Neural-network predictions for real and hypothetical materials (not calculations)

1. monoclinic CaPd₂Sn₂ (C2/m, no. 12): ML-r2SCAN maximum plasma energy ħω_p 5.41 eV
2. triclinic SrNiTiSi₂ (P-1, no. 2): ML-r2SCAN maximum plasma energy ħω_p 2.43 eV
3. triclinic Cr₃Co₄Rh₂ (P1, no. 1): ML-r2SCAN maximum plasma energy ħω_p 3.10 eV
4. Sr6Al3Cu3Ag19P3 (R-3m): ML-r2SCAN maximum plasma energy ħω_p 3.37 eV
5. trigonal Sc₃Pt₂ (P-3m1, no. 164): ML-r2SCAN maximum plasma energy ħω_p 4.02 eV
6. orthorhombic LaCu₅Ga₂ (Immm, no. 71): ML-r2SCAN maximum plasma energy ħω_p 5.74 eV
7. BaRhAg2In4 (R-3m): ML-r2SCAN maximum plasma energy ħω_p 5.59 eV
8. orthorhombic Ba₆Sr₅Ca₂Sc₂Sn₆ (Pmm2, no. 25): ML-r2SCAN maximum plasma energy ħω_p 1.02 eV